Estimates, from a fitted model

# ML-estimated highest zone-centre phonon frequency [cm-1]; ML-estimated Debye temperature θ_D [K]
Cr2LiK3O8 960 310
DyBiO4 650 330
W4CoInO8 720 360
GeSb 210 220
RhCs2KF6 540 240
ZrGe 260 420
Co1.02Ta3S5.2Se0.8 420 290
SnS0.97Se0.03 280 220
Li2ScP2O8 1100 610
Nb2Ca4O9 780 530
CsLaSe2 160 190
SbWO4 900 300
BeSn0.5Si0.5P2 620 510
Ca2Mg3Cl10 340 260
SrK3I5 140 130
MoCrTiO7 970 390